Surrogate-model predictions (not simulated directly).

When Bi2ZnMgRaBaSe (space group P-1) (temperature: 300 K) is calculated with ML-r²SCAN+rVV10, the lattice component of thermal conductivity (κl) is 1.09 W/m·K.
We ran ML-r²SCAN on AlNi2ScY (space group Imm2) and found that its elastic constant C66 is 54.4 GPa.